# Estimates from a network trained on simulations for possibly hypothetical materials (not simulated directly)

Task: estimate the ML-r2SCAN+rVV10 result for Gd6H6I9Br2Cl [I41/amd].
Answer: me* 15.1 m0

Q: What does ML-r2SCAN give for FrSiF5 [R3m]?
A: The me* is 0.50 m0.

Task: estimate the ML-r2SCAN result for Rb5KF6 [C2/m].
Answer: me* 0.48 m0

Q: What does ML-r2SCAN give for RbKAgO4N [P2]?
A: The me* is 1.17 m0.

Task: estimate the ML-r2SCAN result for ZnAuHF6 [P-1].
Answer: me* 4.0 m0

Task: estimate the ML-r2SCAN result for HgFrF2 [Pm].
Answer: me* 0.83 m0

Q: What does ML-r2SCAN+rVV10 give for HgYTlTe3 [Cmcm]?
A: The me* is 0.39 m0.

Task: estimate the ML-r2SCAN+rVV10 result for C16H20FNO2 [P1].
Answer: me* 7.3 m0

Task: estimate the ML-r2SCAN result for BaBAsO5 [P3121].
Answer: me* 0.55 m0

Q: What does ML-r2SCAN+rVV10 give for C14H8O4 [P21/c]?
A: The me* is 4.0 m0.

Q: What does ML-r2SCAN+rVV10 give for SnCdNa2Se4 [I-4]?
A: The me* is 0.251 m0.

Q: What does ML-r2SCAN+U+rVV10 give for TiTlK2Cl6 [P-1]?
A: The me* is 4.7 m0.

Q: What does ML-r2SCAN give for Sr2P2S6·10H2O [P-1]?
A: The me* is 0.85 m0.

Q: What does ML-r2SCAN+rVV10 give for C15H14FNO2 [C2]?
A: The me* is 6.5 m0.

Task: estimate the ML-r2SCAN result for RhYS3 [Cc].
Answer: me* 1.01 m0

Task: estimate the ML-r2SCAN+U result for CrErF6 [Fm-3m].
Answer: me* 1.95 m0